YSiAs₃ (P2₁/c), point defect Se_{As} by ML-r2SCAN with HSE06 band edges (remark: further charges may be stable) -> transition level ε(1+/0) measured from the VBM 0.89 eV
Pd5Se4 (I4/m), (112) surface by ML-r2SCAN+rVV10 -> WF 5.23 eV
RaBa11Te4O24 (I41/a), temperature: 300 by ML-r2SCAN+rVV10 -> direction-averaged phonon thermal conductivity of the isotopically pure crystal at 300 K from the Boltzmann transport equation with r2SCAN 0.84 W/mK
ordered AgGa₀.₅Al₀.₅Se₂ (I-4) by ML-r²SCAN -> hole effective mass 0.89 m₀
non-crystalline HfScOx (Hf:Sc = 60:40) by ML-r2SCAN with HSE06's shift (remark: a learned potential made the glass; this method failed a lab check) -> estimated optical band gap (Tauc) 5.44 eV
PtNiMgSc (F-43m), (110)-oriented surface by ML-r²SCAN -> WF 3.89 eV
Li₈SbNb₇O₂₄ (R3), Li vacancy diffusion, ion charge: 1, path: the easiest by ML-HSE06 on a learned potential's paths -> migration barrier 1.23 eV
ordered KBr₀.₅Cl₀.₅ (P4/mmm) by ML-r2SCAN+rVV10 -> hole effective mass 2.47 m₀
interface between Zn(0001) and KTaO₃(110) (cubic perovskite structure) by ML-r2SCAN+rVV10 with HSE06 band edges -> Schottky barrier height for electrons -0.46 eV
Mg₆Ge₅Te₇S₄ (Imm2), (101)-oriented surface by ML-r2SCAN+rVV10 -> surface energy σ 0.43 J/m2
CuMgCoO3 (P4/nmm) by ML-r2SCAN+U (remark: without LO-TO splitting) -> highest-frequency Γ mode without LO–TO splitting 663 cm-1
Tl₃PdY (Pbam) by ML-r²SCAN -> bulk modulus K 63 GPa